Surrogate-model predictions

When Bi on C's site next to Si on C's site in 4H-SiC is calculated with ML-HSE06, the binding energy with the Fermi level at the valence band's top is 0.05 eV.